Estimated by a model fitted to DFT

Fm-3m Cu(100)/Cmcm NiB(111) by ML-estimated r2SCAN+rVV10 -> interface separation energy 3.47 J m⁻²
Fm-3m ScSb(100)/Im-3m Fe(111) by ML-estimated r2SCAN+rVV10 -> interface separation energy 2.23 J m⁻²
Pnnm PtGe2(110)/P63mc CuI(0001)B by ML-estimated r2SCAN+rVV10 (remark: this method failed a lab check: work of separation) -> interface separation energy 0.26 J m⁻²
R-3m Cs2O(0001)/F-43m AlAs(111)B by ML-estimated r2SCAN+rVV10 -> interface separation energy 0.54 J m⁻²
P63/mmc TlInS2(10-12)/Pm-3m KMgH3(110) by ML-estimated r2SCAN+rVV10 -> interface separation energy 0.8 J m⁻²
Pm-3m CuAu3(110) on P63/mmc Pm(0001) by ML-estimated r2SCAN+rVV10 -> interface separation energy 3.29 J m⁻²
β-gallia-type Ga2O3(010) with a Rh(001) overlayer by ML-estimated r2SCAN+rVV10 (remark: this method failed a lab check: a work of adhesion's change between two substrates) -> work of interfacial separation per unit area 2.23 J m⁻²
OsB2(110) with a Sb(0001) overlayer by ML-estimated r2SCAN+rVV10 (remark: this method has passed no lab check, and failed one on pairs that react) -> work of interfacial separation per unit area 1.24 J m⁻²
I41/amd MoB(001)/P4/mbm Hf3Si2(100) by ML-estimated r2SCAN+rVV10 -> interface separation energy 4.03 J m⁻²
F-43m ScAuSn(100)/F-43m GaN(110) by ML-estimated r2SCAN+rVV10 -> interface separation energy 1.79 J m⁻²
Pm-3m NbRh3(100)/P-6m2 ZrTe(10-10) by ML-estimated r2SCAN+rVV10 -> interface separation energy 2.64 J m⁻²
Fddd RuAl2(001)/I4/mmm Pr2O2Te(103) by ML-estimated r2SCAN+rVV10 -> interface separation energy 1.25 J m⁻²